Estimated by a model fitted to DFT

Compound	Method	Work of separation [J/m^2]
PtSe2(0001) [P-3m1]/RhSi(111) [P2_13] interface	estimated r²SCAN+rVV10	1.8